According to ML-r²SCAN, rhombohedral Y6Si3Ge3Pd4 (space group R3m, rhombohedral) has an estimated energy band gap of 0.0 eV.

At the ML-r²SCAN level, Li3CuGa2Al2Ge8N16 (space group Pm) shows an estimated energy band gap of 1.2 eV.

According to ML-r²SCAN, rhombohedral CoNiTi3 (space group R-3m, rhombohedral) has an estimated energy band gap of 0.0 eV.

At the ML-r²SCAN level, hexagonal BaSn2O5 (space group P-6m2, hexagonal) shows an estimated energy band gap of 2.1 eV.

At the ML-r²SCAN+U level, monoclinic Ba2Sr4Cu3W3O18 (space group C2, monoclinic) shows an estimated energy band gap of 1.8 eV.

According to ML-r²SCAN, La3Au7Ge4 (space group C2/m) has an estimated energy band gap of 0.0 eV.

According to ML-r²SCAN, Hf2ZrC2Te (space group P-3m1) has an estimated energy band gap of 0.0 eV.

According to ML-r²SCAN, cubic Mn9Co2Ru (space group Pm-3n, cubic) has an estimated energy band gap of 0.0 eV.